Estimated by a model fitted to DFT

tetragonal LaCuOSe (100) covered by cubic TiCoSb (110) was studied in ML-predicted r²SCAN+rVV10, where its work of separation equals 1.54 J/m².